Machine-learning estimates, not calculations

We ran surrogate HSE06 on an interstitial Cl atom with the Br-on-O substitution as its nearest neighbour in wurtzite ZnO and found that its equilibrium binding energy at the conduction band's bottom is -0.59 eV.
When In on Zn's site next to interstitial N in sphalerite ZnSe is calculated with estimated HSE06, the complex binding energy, In_Zn(+1) + N_i(-1) → In_Zn–N_i(0) is 0.68 eV.
We ran ML-estimated DFT-HSE06 on As on Si's site next to interstitial vanadium (V, which isn't a vacancy) in α-quartz SiO2 (P3221) and found that its pairing energy for neutral defects (> 0 is attractive) is 3.76 eV.
When Al on Ca's site next to interstitial C in fluorite CaF2 is calculated with estimated HSE06, the equilibrium binding energy at mid-gap is 1.05 eV.
We ran ML-HSE06 on a complex of Cl at an interstitial site and Cl occupying one O site at nearest-neighbour separation in wurtzite BeO and found that its binding energy (attraction positive) for Cl_O(-1) + Cl_i(-1) → Cl_O–Cl_i(-2) is 2.12 eV.
When the nearest-neighbour configuration of one Re atom in place of a host Hf atom and the W_Hf substitutional defect in ferroelectric orthorhombic HfO2 is calculated with surrogate HSE06, the binding energy for Re_Hf(+1) + W_Hf(+2) → Re_Hf–W_Hf(+3) is -0.04 eV.
When Si substituting for Al directly beside Nb substituting for Al in wurtzite AlN (P63mc) is calculated with ML-estimated HSE06, the binding energy in the neutral charge state is 1.05 eV.
We ran ML-HSE06 on the Al_Ga-O_i complex in wurtzite GaN (P63mc) and found that its fixed-charge binding energy (q = 0) is 0.31 eV.
When Cd on the Si sublattice paired with W substituting for Hf at nearest-neighbour distance in HfSiO4 (I41/amd) is calculated with estimated HSE06, the binding energy for E_F pinned at the conduction band's bottom is -1.89 eV.
We ran ML-HSE06 on one N atom in an interstitial position immediately neighbouring the Ga-on-In substitution in c-In2O3 and found that its binding energy evaluated at mid-gap is 0.61 eV.
We ran estimated HSE06 on the Mg_Zr-S_O pair in baddeleyite (ZrO2) and found that its binding energy evaluated at the host's own trapped hole's level is 2.74 eV.
When Ag on Si's site next to F on Si's site in silicon is calculated with surrogate HSE06, the binding energy (attraction positive) for Ag_Si(-1) + F_Si(0) → Ag_Si–F_Si(-1) is 2.7 eV.